{"compound": "Al(110) (Fm-3m) on Bi12GeO20(110) (I23)", "method": "ML-r²SCAN+rVV10 with HSE06 band edges", "remark": "this method failed a lab check", "Ec − EF at the interface [eV]": 0.72}
{"compound": "Pt(100) (Fm-3m) on ZnSb(100) (Pbca)", "method": "ML-r²SCAN+rVV10 with HSE06 band edges", "remark": "this method failed a lab check", "Ec − EF at the interface [eV]": 0.66}
{"compound": "P63/mmc Cr2AlC(0001) on Ibam Ba2ZnAs2(010), fit 2", "method": "ML-r²SCAN+rVV10 with HSE06 band edges", "remark": "this method failed a lab check", "Ec − EF at the interface [eV]": 0.14}
{"compound": "HgIn(11-20) (R-3m) on CaS(100) (Fm-3m)", "method": "ML-r²SCAN+rVV10 with HSE06 band edges", "remark": "this method failed a lab check", "Ec − EF at the interface [eV]": 1.13}
{"compound": "YPt2(100) (Fd-3m) on ScAlN2(100) (Pmc21) [wurtzite (11-20)]", "method": "ML-r²SCAN+rVV10 with HSE06 band edges", "remark": "this method failed a lab check", "Ec − EF at the interface [eV]": 2.09}
{"compound": "LaRu2(110) (Fd-3m) on Ta2O5(100) (C2/c)", "method": "ML-r²SCAN+rVV10 with HSE06 band edges", "remark": "this method failed a lab check", "Ec − EF at the interface [eV]": 0.51}
{"compound": "NiB(010) (Cmcm) on AlSb(110) (F-43m)", "method": "ML-r²SCAN+rVV10 with HSE06 band edges", "remark": "this method failed a lab check", "Ec − EF at the interface [eV]": 0.99}
{"compound": "NbN(100) (Fm-3m) on YSF(10-10) (P63/mmc)", "method": "ML-r²SCAN+rVV10 with HSE06 band edges", "remark": "this method failed a lab check", "Ec − EF at the interface [eV]": 0.32}
{"compound": "Pnma PtGe(001) on I-42d CuInTe2(110)", "method": "ML-r²SCAN+rVV10 with HSE06 band edges", "remark": "this method failed a lab check", "Ec − EF at the interface [eV]": 0.40}
{"compound": "Pnma ZrGe(010) on R-3 NaBiO3(0001)", "method": "ML-r²SCAN+rVV10 with HSE06 band edges", "remark": "this method failed a lab check", "Ec − EF at the interface [eV]": -0.76}
{"compound": "ZrW2(111) (Fd-3m) on BaSrTi2O6(110) (I4mm) [perovskite (100)]", "method": "ML-r²SCAN+rVV10 with HSE06 band edges", "remark": "this method failed a lab check", "Ec − EF at the interface [eV]": 0.17}
{"compound": "Au(100) (Fm-3m) on LaLuO3(100) (Pnma)", "method": "ML-r²SCAN+rVV10 with HSE06 band edges", "remark": "this method failed a lab check", "Ec − EF at the interface [eV]": 3.96}
{"compound": "Mo2C(010) (Pbcn) on In2O3(110) (Ia-3)", "method": "ML-r²SCAN+rVV10 with HSE06 band edges", "remark": "this method failed a lab check", "Ec − EF at the interface [eV]": -0.42}
{"compound": "TaAs2(100) (C2/m) on RbMnF3(110) (Pm-3m)", "method": "ML-r²SCAN+rVV10 with HSE06 band edges", "remark": "this method failed a lab check", "Ec − EF at the interface [eV]": 2.66}
{"compound": "Ti2C(111) (Fd-3m) on Al2O3(0001) (R-3c)", "method": "ML-r²SCAN+rVV10 with HSE06 band edges", "remark": "this method failed a lab check", "Ec − EF at the interface [eV]": 3.43}
{"compound": "Na(110) (Im-3m) on CdSnAs2(110) (I-42d)", "method": "ML-r²SCAN+rVV10 with HSE06 band edges", "remark": "this method failed a lab check", "Ec − EF at the interface [eV]": -0.52}